# Neural-network predictions for possibly hypothetical materials (not simulated directly)

We ran ML-r²SCAN on Mn2FeAuPd [P4/mmm] and found that its absorption of a small sphere in water (700 to 1350 nm) is 5.15 μm²/μm³.
When Sr2La2Al13Zn12Bi2 [F-43m] is calculated with ML-r²SCAN, the reflectance (dip in reflectance) is 66.2 %.
When SrMgAl [Imma] is calculated with ML-r²SCAN, the wavelength (dip in reflectance) is 485 nm.
When Bi3S [I-42m] is calculated with ML-r²SCAN, the interband ε2 (0.75 eV) is 51.1.